Estimates from a network trained on simulations for known or invented materials:

When Fe<sub>2</sub>Mg<sub>3</sub>Zn in No. 227 is calculated with ML-DFT-r2SCAN, the E<sub>form</sub> is 0.06 eV/atom.